Surrogate-model predictions

[ML-predicted HSE06] wurtzite AlN, Si on Al's site next to interstitial O (remark: shallow levels aren't counted): energy of the +1/-1 transition below the conduction band bottom = 2.96 eV
[ML-estimated HSE06] rutile GeO2 [P42/mnm], nearest-neighbor pair of an iron atom at an interstitial site and interstitial iron (remark: shallow levels aren't counted): transition level below conduction band (+4/+3) = 2.32 eV
[ML-estimated HSE06] cubic In2O3, Cr_i-Cu_i complex (remark: shallow levels aren't counted): charge transition level (+5/+3) below the conduction band minimum = 1.76 eV
[surrogate HSE06] quartz (SiO2) [P3221], nearest-neighbor pair of Si on the O site and substitutional C on the O sublattice (remark: shallow levels aren't counted): distance of the -1/-2 level below the conduction band = 1.18 eV
[ML-estimated HSE06] m-HfO2, complex of substitutional cadmium on the hafnium sublattice and a chromium interstitial (remark: shallow levels aren't counted): E_C − ε(+2/+1) = 4.24 eV
[estimated HSE06] wurtzite ZnO [P63mc], Al on Zn's site next to As on Zn's site (remark: shallow levels aren't counted): +3/+2 transition level relative to the CBM (downward) = 1.56 eV
[ML-estimated HSE06] diamond, Cl on C's site next to N on C's site (remark: shallow levels aren't counted): transition level below conduction band (-1/-2) = 0.23 eV
[estimated HSE06] silicon, Fe atom at an interstitial site next to a N_i interstitial (remark: shallow levels aren't counted): transition level below conduction band (+1/0) = 0.59 eV
[ML-estimated HSE06] zinc-blende ZnSe, Ca substituting for Zn next to a N atom at an interstitial site (remark: shallow levels aren't counted): transition level below conduction band (0/-1) = 1.35 eV
[ML-estimated HSE06] bulk 2H-WS2, Sr occupying one W site and an extra Cl atom between lattice sites side by side (remark: shallow levels aren't counted): ε(+1/0) measured down from the conduction band edge = 1.38 eV
[ML-estimated HSE06] 4H-SiC [P63mc], Cl_C-Cl_i complex (remark: shallow levels aren't counted): +2/+1 transition level relative to the CBM (downward) = 0.87 eV
[surrogate HSE06] cubic BN, one Zr atom in place of a host B atom directly beside a single F atom replacing N (remark: shallow levels aren't counted): ε(-1/-2) measured down from the conduction band edge = 0.39 eV
[ML-estimated HSE06] ZB GaAs, Li_i defect paired with substitutional As on the Ga site at nearest-neighbour distance (remark: shallow levels aren't counted): CBM-referenced depth of ε(+1/-1) = 0.03 eV
[estimated HSE06] monoclinic ZrO2 [P21/c], nearest-neighbour configuration of Al occupying one Zr site and a vacancy on the Zr sublattice (remark: shallow levels aren't counted): E_C − ε(-3/-5) = 2.9 eV
[ML-estimated HSE06] HfSiO4 [I41/amd], first-neighbour pair formed by substitutional Ga on the Hf site and the V_Si defect (remark: shallow levels aren't counted): ε(-1/-2) measured down from the conduction band edge = 4.61 eV
[ML-predicted HSE06] InGaZnO4 [P2/m], Sn on the Zn sublattice and the La_Zn substitutional defect on neighbouring sites, an ordered alloy (remark: shallow levels aren't counted): energy of the +2/+1 transition below the conduction band bottom = 0.18 eV